Properties predicted by machine learning for known or invented materials (not calculations)

When the (10-10) surface of RbLiCuPO4 (space group P32) (from the bulk band edges) is calculated with ML-DFT (r2SCAN), the IP is 3.77 eV. When TcNi₃Cu₂ intermetallic (space group P-3m1, trigonal) is calculated with ML-DFT (r2SCAN), the plasma frequency is 4.03 eV. We ran ML-r²SCAN+rVV10 with HSE06 band edges on a Zn(0001) coating on Sc₂Si₂O₇(110) and found that its Schottky barrier height for electrons is 1.71 eV. When cerium arsenide (CeAs) (space group P4/mbm, tetragonal) is calculated with ML-DFT (r2SCAN), the G-modulus is 41.7 GPa.